Output of a DFT surrogate for known or invented materials

Calculations on a (210)-oriented surface of MnNiGe (Pnma, orthorhombic) with an ML model of the study of adsorption in HSE06 (starting from r²SCAN's structures) yield an energy of oxygen adsorption with the Heyd–Scuseria–Ernzerhof (HSE06) functional of 0.2 eV.
Calculations on a (100)-oriented surface of CoPtTaO6 (P4_2nm, tetragonal) with ML-r²SCAN+U yield a γ_surf of 1.7 J/m^2.
With ML-r²SCAN, we obtain for a VIr/H-terminated diamond(001) Schottky junction a specific interfacial energy of 3.0 J/m^2.
Calculations on monolayer GeSe on AuIn2(111) with ML-r²SCAN+rVV10 yield a rigid work of separation of 0.6 J/m^2.
Calculations on I-42m Ag2BaGeS4(100) deposited on Pnma PbBr2(001) with ML-r²SCAN+rVV10 with HSE06 band edges yield a VBO (Ag2BaGeS4 − PbBr2) of 1.9 eV.
With ML-r²SCAN, we obtain for a (11-20)-oriented surface of strontium titanate (R3m, rhombohedral) a VBM depth below vacuum of 6.4 eV.
Calculations on Re(0001) in contact with polar orthorhombic hafnia-structured HfO2(210) with ML-r²SCAN+rVV10 with HSE06 band edges yield a ΦBn of 2.5 eV.
With ML-HSE06, we obtain for a (010)-oriented surface of C14H16CdN2O6S (C2/c, monoclinic) (from the bulk band edges) a VBM depth below vacuum of 6.4 eV.
With ML-r²SCAN, we obtain for RbInH4Cl (C2/m, monoclinic) a predicted band gap of 3.7 eV.
With ML-r²SCAN, we obtain for Ba2Al2Zn3Ga2 (P-3m1) an E_f of -0.3 eV/atom.
Calculations on CsRuIr2As3 (C2/m, monoclinic) with ML-r²SCAN yield a plasma energy of 2.6 eV.
Calculations on AlGa3O4F4 (P-1, triclinic) with ML-r²SCAN yield a predicted band gap of 4.1 eV.